Surrogate-model predictions

formula & theory & remark & work of separation [J/m²] \\
\hline
Pm-3m Sc3InN(100) on P6222 NbSi2(10-10) & surrogate r2SCAN+rVV10 & - & 2.94 \\
tetragonal BaWO$_{4}$(101)/α-ThSiO$_{4}$(110) & surrogate r2SCAN+rVV10 & - & 0.96 \\
bcc Li(100)/orthorhombic CoAsS(100) & surrogate r2SCAN+rVV10 & this method failed a lab check: work of separation & 1.92 \\
rhombohedral LaAlO$_{3}$(10$\bar{1}$4)/rhombohedral Sr$_{3}$P$_{2}$O$_{8}$(01$\bar{1}$2) & surrogate r2SCAN+rVV10 & - & 1.2 \\
hexagonal Ti$_{2}$AlC(0001)/hexagonal AlN(0001)A & surrogate r2SCAN+rVV10 & this method failed a lab check: work of separation & 4.3 \\
fcc Ni(100)/orthorhombic VB(001) & surrogate r2SCAN+rVV10 & - & 5.04 \\
Ca(001) on Mo2C(101) (ζ-Fe2N structure) & surrogate r2SCAN+rVV10 & this method has passed no lab check, and failed one on pairs that react & 2.28 \\
cubic SrHg(110)/antifluorite Na$_{2}$O(110) & surrogate r2SCAN+rVV10 & this method failed a lab check: work of separation & 1.41 \\